Estimates for ideal, clean interfaces

Within ML-r²SCAN+rVV10, Cmcm ZrGe2(001) on Ibam V6Si5(110) is found to have a work of separation of 2.72 J/m².
RuAl(110) bonded to CeO2(111) was studied in ML-r²SCAN+rVV10 (remark: this method failed a lab check: a work of adhesion's change between two substrates), where its work of separation equals 2.02 J/m².
orthorhombic CaBr2(110) on cubic BN(110) was studied in ML-r²SCAN+rVV10, where its work of separation equals 0.25 J/m².
Within ML-r²SCAN+rVV10, R32 Ni3Se2(10-11) on Im-3m Fe(100) is found to have a work of separation of 2.51 J/m².